crystal; space group; system; theory; remark; result
monoclinic ScNbO4 (scandium niobate); P2/c; P-on-O substitution; ML-r2SCAN with HSE06 band edges; further charges may be stable; transition level above valence band (+1/0) 3.24 eV
(Ga2O3)0.433(In2O3)0.233(BaO)0.183(SnO2)0.15 glass; -; -; ML-r2SCAN+rVV10; a learned potential made the glass; formation energy -2.02 eV/atom